formula	space group	case	theory	remark	result
monoclinic chromium zirconium sulfide CrZr₂S₄	C2/m, monoclinic	-	ML-DFT (r2SCAN)	-	estimated band gap 0.0 eV
monoclinic silver manganese selenide AgMnSe₂	C2/m, monoclinic	-	ML-r2SCAN, quasi-harmonic to first order	-	mean linear thermal expansion at 300 K by r2SCAN 21 10⁻⁶/K
Na2CeAg2S4	C2/m	(100) surface	ML-DFT (r2SCAN)	-	surface energy 0.3 J/m2
TiRe/AlGaN₂ (101̄0) interface	-	-	ML-DFT (r2SCAN)	-	interface energy 1.0 J/m²
Ni₂Si/GaN (101̄0) interface	-	-	ML-r2SCAN with HSE06 band edges	this method failed a lab check	electron barrier 0.9 eV
CaNd2ZnSe5	P61	-	ML-DFT (r2SCAN)	-	mean lattice thermal conductivity with one isotope of each element at 300 K by the Boltzmann equation in r2SCAN 0.9 W/(m K)
kesterite Cu₂ZnGeTe₄	-	Mg_Cu defect, in the growth that favours it most	ML-r2SCAN+rVV10 with HSE06 band edges	further charges may be stable	formation energy with Fermi level in mid gap 0.6 eV
Nb3Pt on amorphous Al2O3	-	-	ML-DFT (r2SCAN)	a learned potential made the glass	unrelaxed work of separation 2.6 J/m²
orthorhombic barium samarium gallium sulfide Ba₂SmGaS₅	Cmc2₁, orthorhombic	-	ML-r2SCAN+rVV10	-	mean lattice thermal conductivity with one isotope of each element at 300 K by the Boltzmann equation in r2SCAN 2.3 W/(m K)
monolayer GeS on Pd(110)	-	-	ML-r2SCAN+rVV10	-	unrelaxed work of separation 3.5 J/m²
melt-quenched amorphous SiAlOxNy (Si:Al = 73:27, O:N = 81:19)	-	-	ML-r2SCAN+rVV10	a learned potential made the glass	density 2.6 g/cm³
monoclinic palladium antimonide Pd₉Sb₄ (001) surface	P2₁/c, monoclinic	-	ML-DFT (r2SCAN)	-	work function 4.7 eV